Rough figures, taken from calculations and perturbed at random.

What does approximate DFT (r2SCAN) give for the energy at the top of the highest solute-atom jump of diffusion of Al-site Fe via Al vacancies in aluminium arsenide (triply negative, unpaired electrons: 5)? about 1.30 eV.
Within approximate hybrid DFT (HSE06), the energy at the top of the highest solute-atom jump for diffusion of N-site C via N vacancies in boron nitride (F-43m, cubic, zinc-blende, net charge 0) comes to about 7.15 eV.
Q: What is the approximate DFT (r2SCAN) energy at the top of the highest solute-atom jump for diffusion of Hf-site W via Hf vacancies in hafnium(IV) oxide (Pca2₁, orthorhombic, polar orthorhombic, doubly negative)? A: 2.76 eV.
Property: energy at the top of the highest solute-atom jump; system: F migration by the vacancy mechanism in GaN (P63mc, wurtzite, on N's site, paired with a vacancy of N, charge +3) (remark: The guest and the vacancy have formal charges of one sign, so they may repel, and be kept together only by the definition); approximate DFT (r2SCAN) value: about 3.01 eV.
Based on approximate hybrid DFT (HSE06), the energy at the top of the highest solute-atom jump for Al migration by the vacancy mechanism in Ga2O3 (C2/m, β-phase, on Ga's site, paired with a vacancy of Ga, charge -3) (remark: r2SCAN's barrier changed by -0.31 eV from the smaller supercell to the larger, so it may not be converged in the cell's size) is estimated at about 2.07 eV.
Property: energy at the top of the highest solute-atom jump; system: diffusion of Ta-site Mg via Ta vacancies in elemental tantalum (Im-3m, cubic, bcc); approximate DFT (r2SCAN) value: about 0.57 eV.
For diffusion of Y-site Sc via Y vacancies in yttrium sesquioxide (Ia-3, cubic, bixbyite, triply negative), we find the approximate DFT (r2SCAN) energy at the top of the highest solute-atom jump to be 2.85 eV.
The energy at the top of the highest solute-atom jump that approximate DFT (r2SCAN) assigns to diffusion of O-site S via O vacancies in lanthanum sesquioxide (P-3m1, trigonal, hexagonal, net charge 0) (remark: At the highest saddle the closed shell isn't the lowest electronic state; In r2SCAN a state with 2 unpaired electrons is lower at the lowest form or the saddle, and no path was calculated in it) is 2.23 eV.
For the energy at the top of the highest solute-atom jump for diffusion of C-site O via C vacancies in carborundum (P6₃mc, hexagonal, 4H, net charge 0), the approximate hybrid DFT (HSE06) value is about 3.32 eV.
For reference, the approximate DFT (r2SCAN) energy at the top of the highest solute-atom jump for diffusion of In-site Ge via In vacancies in indium monophosphide (doubly negative) is 2.64 eV.
Going by approximate DFT (r2SCAN), the energy at the top of the highest solute-atom jump for diffusion of Ta-site Ti via Ta vacancies in elemental tantalum (Im-3m, cubic, bcc) should be 0.9 eV.
We report the approximate hybrid DFT (HSE06) energy at the top of the highest solute-atom jump for Sn migration by the vacancy mechanism in GaAs (F-43m, zinc-blende, on Ga's site, paired with a vacancy of Ga, charge -2) as 2.26 eV.
